a-Hf0.85Sc0.1Ta0.05O1.975 by ML-r2SCAN (remark: a learned potential made the glass) -> static relative permittivity ε_r 19.5
YSn3Al2 [Cmmm], (010) face by ML-r2SCAN -> surface formation energy 0.55 J m⁻²
YLa2 [P63/mmc], (11-23) face by ML-r2SCAN+rVV10 -> surface formation energy 1.00 J m⁻²
tetragonal Heusler Rh2FeSn, (301) face by ML-r2SCAN -> surface formation energy 1.64 J m⁻²
amorphous Si63B37 oxynitride with 50% N by ML-r2SCAN with HSE06's shift (remark: a learned potential made the glass; this method failed a lab check) -> predicted optical gap E_opt from Tauc extrapolation 5.03 eV
calcium niobium oxynitride [P21/c] by ML-r2SCAN (remark: without LO-TO splitting) -> highest optical phonon frequency at Γ 889 cm⁻¹
ZrVSi on AlGaSb2(001) by ML-r2SCAN -> interfacial energy 0.47 J m⁻²
V2AlSb3 [P-4m2] by ML-r2SCAN -> average linear thermal expansion coefficient at 300 K 10.5 ×10⁻⁶ K⁻¹
In0.1875Al0.8125As0.3125Sb0.6875/In0.25Al0.75As0.5625Sb0.4375 on GaSb(110) by ML-HSE06+SOC (remark: this method failed a lab check) -> conduction band discontinuity ΔE_c (positive if higher in In0.25Al0.75As0.5625Sb0.4375) -0.33 eV
Pbcn Mo2C(010) on Fm-3m Rb2Se(111) by ML-r2SCAN+rVV10 (remark: this method failed a lab check) -> W_sep 0.79 J m⁻²
NiIr2Se5 [P4/nbm], (221) face by ML-r2SCAN+rVV10 -> surface formation energy 0.83 J m⁻²
Zn4Cu6Ni5W5 [P3m1], (0001) face by ML-r2SCAN -> electron work function 4.69 eV
Hf6MnC6N [R-3], (3-2-12) face by ML-r2SCAN -> surface formation energy 1.75 J m⁻²
Ba3O(TeO3)2 [C2/c], carriers: electrons by ML-HSE06 with spin-orbit coupling where it matters, over all directions -> CBM effective mass 1.32 m_0
CsNbO(PO4)Br [P4/nmm] by ML-r2SCAN -> predicted VBM–CBM gap 2.87 eV
a-La2O3-MgO-Sc2O3 (42 mol% La2O3 and 10.7 mol% Sc2O3, balance MgO) by ML-r2SCAN (remark: a learned potential made the glass) -> static relative permittivity ε_r 22.0